Surrogate-model predictions:

MoRh5 (#65) by ML-r²SCAN → volume 13.9 Å³/atom
ordered Ga0.2In0.8Sb (#44), antisite Sb on the In sublattice (SbIn) by ML-HSE (remark: further charges may be stable) → transition level below conduction band (+1/0) 0.00 eV
GdYZn2As2O2 (#99) by ML-r²SCAN → hole density of states mass 1.70 m_e
SrCa5La15In18Pd6 (F-43m) by ML-r²SCAN → permittivity at 633 nm (ε2) 21.6
Y4Fe2Sc (#166) by ML-r²SCAN → interband ε2 (0.75 eV) 37.1
Ca6NiAg3 (#1) by ML-r²SCAN → states at Fermi level with spin-orbit coupling 0.560 per eV per atom
W2ZnSi (P4/mmm) by ML-r²SCAN → reflectance (450 nm) 49.5 %
ThAu4In6 (#121) by ML-r²SCAN → elastic constant (C12) 63 GPa
MgSiO3 (#15), N on the O site (NO), under the most favorable growth conditions for the defect by ML-r2SCAN with HSE06 band edges (remark: further charges may be stable) → formation energy with Fermi level at valence band top (charge -1) 4.77 eV
RbAgSO4 (#159) by ML-r²SCAN → hole polaron binding 276 meV
KNbW6S14 (#174) by ML-r2SCAN+rVV10 → vibrational free energy (1000 K) -301 meV/atom
Y6AlBi2 (#12) by ML-r²SCAN → net magnetic moment 0.160 μB/atom
ThSe(100) [Fm-3m] deposited on GeSb2Te4(0001) [R-3m] by ML-r2SCAN+rVV10 → shortest distance across 3.12 Å
La3CoAl4 (Pmmn) by ML-r²SCAN → width of hyperbolic range 0.000 eV
Ti3SnS6 (#194) by ML-r²SCAN → width of hyperbolic range 0.036 eV
Ta5W17GaTe (#107) by ML-r²SCAN → permittivity at 633 nm (ε2) 25.1
La3O4 (#71) by ML-r²SCAN → absorption of a small sphere in water (700 to 1350 nm) 23.9 μm²/μm³
MgRu2Ti (#99) by ML-r²SCAN → interband ε2 (3 eV) 24.1
AgAlFeF6 (#15) by ML-r2SCAN+U → estimated least direct gap slope with log volume -0.07 eV
Rb2SrZn2Se4 (#12) by ML-HSE → estimated band gap with spin-orbit coupling 2.55 eV
Sc3PtN (#62) by ML-r²SCAN → least unscreened plasma energy over polarisations 1.79 eV
NaPuO4 (#65) by ML-r2SCAN shifted to the HSE06 gap + SOC → efficiency of an ideal solar cell 0.5 μm thick by direct absorption 11.6 %
Cd5TeSe4 (I-4) by ML-r2SCAN+rVV10 and r2SCAN → hole Frohlich coupling 0.88
KHfS2F (#11), Sr on the K site (SrK) by ML-r2SCAN with HSE06 band edges (remark: further charges may be stable) → transition level below conduction band (+1/0) 0.05 eV
ordered AlSb0.75As0.25 (#215), Ag on the Al site (AgAl) by ML-r2SCAN+rVV10, against HSE06's band edges → defect's deepest level, from the nearer band edge 0.58 eV
RhRuTe4 (#14) by ML-r²SCAN → reflectance (633 nm) 46.4 %
LaCa2Au6 (#71) by ML-r²SCAN → interband ε2 (1.5 eV) 17.6
K2Y2HfSe6 (#12), vacant K site (VK) by ML-HSE (remark: further charges may be stable) → transition level below conduction band (0/-1) 2.19 eV
BaMg3Pd (#62) by ML-r²SCAN → absorption of a small sphere in water (400 to 700 nm) 30.0 μm²/μm³
NbCoPtBe (#216) by ML-r²SCAN → colour CIELAB (L*) 78.1
Na2NiW2O8 (#2) by ML-r2SCAN+U → mean phonon frequency 367 cm-1
RbCuBr3 (101) (#20) by ML-r2SCAN+rVV10 → tensile surface stress averaged over directions 0.10 N/m